Machine-learning estimates, not calculations

Q: What does ML-HSE06 give for Mg on Hf's site next to Na on Hf's site in monoclinic HfO2 [P21/c]?
A: The pair binding energy (isolated defects minus complex) for Mg_Hf^{2-} + Na_Hf^{-} -> (Mg_Hf–Na_Hf)^{3-} is 0.52 eV.

Q: What does estimated r²SCAN give for Cl migration by the vacancy mechanism in SiC [F-43m] (3C, on Si's site, paired with a vacancy of Si, charge 0)?
A: The migration barrier is 4.92 eV.

Task: estimate the surrogate HSE06 result for the complex formed by Si on the Ga site and an O self-interstitial (Si_Ga–O_i) in InGaZnO4 (indium gallium zinc oxide) [P2/m] (ordered alloy) (remark: shallow levels aren't counted).
Answer: (2+/+) double donor level above the valence band 0.08 eV

Q: What does estimated HSE06 give for the complex formed by Li on the Al site and Nb on the Al site (Li_Al–Nb_Al) in AlN (aluminum nitride) (remark: shallow levels aren't counted)?
A: The (2+/+) double donor level above the valence band is 0.19 eV.